Surrogate-model predictions

Within ML-estimated hybrid DFT (HSE06), W migration by the vacancy mechanism in SiC [P63mc] (4H, on C's site, paired with a vacancy of C, charge -1) is found to have a migration barrier of 4.04 eV.
Br migration by the interstitial mechanism in YF3 [Pnma] (orthorhombic, charge -1) was studied in ML-estimated hybrid DFT (HSE06), where its migration barrier equals 0.89 eV.
Within ML-estimated DFT (r2SCAN), vanadium migration by the interstitial mechanism in CaF2 [Fm-3m] (fluorite-type, charge +3) is found to have a migration barrier of 2.18 eV.
Within surrogate DFT (r2SCAN), migration of the As_O–V_O pair in bixbyite In2O3 [Ia-3] (+1 charge state) is found to have a migration barrier of 2.33 eV.
C migration by the vacancy mechanism in GaAs [F-43m] (zinc-blende, on As's site, paired with a vacancy of As, charge 0) was studied in ML-DFT (r2SCAN), where its migration barrier equals 2.57 eV.
Migration of the Ta_Zr–V_Zr pair in tetragonal ZrO2 [P42/nmc] (-3 charge state) was studied in ML-hybrid DFT (HSE06), where its migration barrier equals 3.66 eV.
Within ML-hybrid DFT (HSE06), migration of the F_Ge–V_Ge pair in diamond-cubic Ge [Fd-3m] (-1 charge state) is found to have a migration barrier of 1.9 eV.
Interstitial iodine diffusion in zircon-type ZrSiO4 [I41/amd] (-1 charge state) was studied in estimated DFT (r2SCAN), where its migration barrier equals 0.23 eV.
Within ML-estimated DFT (r2SCAN), Ta migration by the interstitial mechanism in HfZrO4 [Pc] (ordered ferroelectric, charge +3) is found to have a migration barrier of 2.19 eV.
Interstitial phosphorus diffusion in α-quartz GeO2 [P3121] (+1 charge state) was studied in ML-predicted hybrid DFT (HSE06), where its migration barrier equals 1.36 eV.
Within ML-predicted DFT (r2SCAN), interstitial tungsten diffusion in zinc blende CdTe [F-43m] (neutral) is found to have a migration barrier of 0.93 eV.
Within ML-predicted DFT (r2SCAN), Se migration by the vacancy mechanism in TiO2 [P42/mnm] (rutile, on O's site, paired with a vacancy of O, charge +2) is found to have a migration barrier of 1.86 eV.
Migration of the P_O–V_O pair in θ-Al2O3 [C2/m] (-1 charge state) was studied in ML-estimated DFT (r2SCAN), where its migration barrier equals 4.37 eV.
Within estimated DFT (r2SCAN), Mo migration by the interstitial mechanism in WS2 [P63/mmc] (bulk 2H, charge +1) is found to have a migration barrier of 1.12 eV.
Within surrogate DFT (r2SCAN), N migration by the interstitial mechanism in GaP [F-43m] (zinc-blende, charge +1) is found to have a migration barrier of 1.43 eV.
Within ML-estimated DFT (r2SCAN), interstitial phosphorus diffusion in tetragonal SrTiO3 [I4/mcm] (+3 charge state) is found to have a migration barrier of 1.21 eV.